Crystal & Space group & Case & Theory & Workfunction [eV] \\
\hline
Pd2Sr(110) surface & I4/mmm, #139 & - & ML-LDA & 3.31 \\
Ti2Mn2Sn(131) surface & Cmmm, #65 & - & ML-r²SCAN & 4.26 \\
Mn5Ge2Te2 & Cmce & (110) surface & ML-r²SCAN & 4.51 \\
Sr2CoO4(107) surface & I4/mmm, #139 & - & ML-r²SCAN & 4.44 \\
CrZrN2(10-14) surface & P63/mmc, #194 & - & ML-GGA-PBEsol & 3.40 \\
BaIn6Pt26(110) surface & I4/mmm, #139 & - & ML-r²SCAN & 4.47 \\
Hf2Pb2O(0001) surface & R-3m, #166 & - & ML-vdW-DF-cx & 4.37 \\
Rb3Ta2O7(001) surface & I4/mmm, #139 & - & ML-r²SCAN & 4.09 \\